Surrogate-model predictions

formula	functional	remark	result
TiAlN2(001) [rock salt (100)] on top of BaZrO3(100)	ML-predicted r2SCAN+rVV10	this method failed a lab check: work of separation	separation work 3.04 J m⁻²
LuPd(100) on top of CuAu3(110)	ML-predicted r2SCAN+rVV10	-	separation work 4.17 J m⁻²
YSF(0001) on top of hexagonal CdS(10-10)	ML-predicted r2SCAN+rVV10	-	separation work 0.92 J m⁻²
PdGe(011) on top of PtGe(011)	ML-predicted r2SCAN+rVV10	-	separation work 2.54 J m⁻²
InP(110) on top of Rb2PbCl6(110)	ML-predicted r2SCAN+rVV10	-	separation work 0.82 J m⁻²
tetragonal MoO2(100) on top of ZrB2(11-20)	ML-predicted r2SCAN+rVV10	-	separation work 2.52 J m⁻²
Ta(100) on top of K2PtS2(011)	ML-predicted r2SCAN+rVV10	this method failed a lab check: work of separation	separation work 1.1 J m⁻²
Hf3Si2(110) on top of Ti5Si3(10-10)	ML-predicted r2SCAN+rVV10	-	separation work 4.15 J m⁻²
Pnma Ir3Si4(100) on Pm-3m SrTiO3(100)	ML-predicted r2SCAN+rVV10	this method failed a lab check: work of separation	separation work 1.87 J m⁻²
Hf3Ge2(111) on top of MgB2(10-10)	ML-predicted r2SCAN+rVV10	-	separation work 4.45 J m⁻²
P63/mmc BN(0001) on Fm-3m KBr(100)	ML-predicted r2SCAN+rVV10	-	separation work 0.25 J m⁻²
V(110) on LaPO4(001) (monazite structure)	ML-predicted r2SCAN+rVV10	this method failed a lab check: a work of adhesion's change between two substrates	ideal work of separation (W_sep) 1.36 J m⁻²
TiSi2(111) (Fddd) on top of CrN(100)	ML-predicted r2SCAN+rVV10	this method failed a lab check: work of separation	separation work 1.44 J m⁻²
Im-3m Mo(110) on Cmcm YSi(010)	ML-predicted r2SCAN+rVV10	-	separation work 2.62 J m⁻²
Zn(0001) on top of RbLuS2(0001)	ML-predicted r2SCAN+rVV10	this method failed a lab check: work of separation	separation work 0.28 J m⁻²
R-3m Bi2Se3(0001) on I-42d CuBSe2(110)	ML-predicted r2SCAN+rVV10	-	separation work 0.25 J m⁻²
R-3m MgAl2Se4(0001) on Pnnm RuSb2(010)	ML-predicted r2SCAN+rVV10	-	separation work 0.28 J m⁻²
Mo2C(101) on top of Co2FeAl(111)	ML-predicted r2SCAN+rVV10	-	separation work 4.74 J m⁻²
Hf3AlN(010) on top of TaB(001)	ML-predicted r2SCAN+rVV10	-	separation work 5.64 J m⁻²
Ru(10-11) on top of BaHI(001)	ML-predicted r2SCAN+rVV10	this method failed a lab check: work of separation	separation work 0.9 J m⁻²
tetragonal GeO2(100) on top of BaMg2As2(10-11)	ML-predicted r2SCAN+rVV10	-	separation work 0.73 J m⁻²
WSi2(001) on top of Nb3Te4(10-10)	ML-predicted r2SCAN+rVV10	-	separation work 1.74 J m⁻²
Pm-3m CoAl(110) on R-3m PtCoO2(01-12)	ML-predicted r2SCAN+rVV10	-	separation work 2.98 J m⁻²
PdCu3(110) on top of BaZrO3(110)	ML-predicted r2SCAN+rVV10	this method failed a lab check: work of separation	separation work 1.27 J m⁻²
K(110) on top of FePt(001)	ML-predicted r2SCAN+rVV10	-	separation work 1.38 J m⁻²
Hf5Te4(110) on top of NaInS2(10-14)	ML-predicted r2SCAN+rVV10	this method failed a lab check: work of separation	separation work 0.95 J m⁻²
ErAs(100) on top of Bi2MoO6(110)	ML-predicted r2SCAN+rVV10	this method failed a lab check: work of separation	separation work 1.07 J m⁻²
Pm-3m ScAl3(100) on Pm-3m TiRu(100)	ML-predicted r2SCAN+rVV10	-	separation work 5.04 J m⁻²
Fd-3m LiZn(110) on P42/mnm IrO2(110)	ML-predicted r2SCAN+rVV10	-	separation work 3.2 J m⁻²
P63/mcm Hf5Si3(10-10) on Pm-3m VIr3(110)	ML-predicted r2SCAN+rVV10	-	separation work 5.77 J m⁻²
TiB2(0001) on top of cubic CdS(111)B	ML-predicted r2SCAN+rVV10	this method failed a lab check: work of separation	separation work 3.78 J m⁻²
NbP(001) on top of YSe(100)	ML-predicted r2SCAN+rVV10	-	separation work 2.19 J m⁻²